# Estimates from a network trained on simulations for known or invented materials (not simulated directly)

## copper tantalum selenide (Cu3TaSe4) (#215)
ML-HSEsol results
remark: without LO-TO splitting
top zone-centre optical mode: 291 1/cm

## BaWO4 (P2/c)
ML-r²SCANh results
remark: without LO-TO splitting
top zone-centre optical mode: 920 1/cm

## HfCdTeO6 (#2)
ML-r²SCAN+U results
remark: without LO-TO splitting
top zone-centre optical mode: 754 1/cm

## Ce4SrBa2RaAs8 (#12)
ML-r2SCAN results
remark: without LO-TO splitting
top zone-centre optical mode: 200 1/cm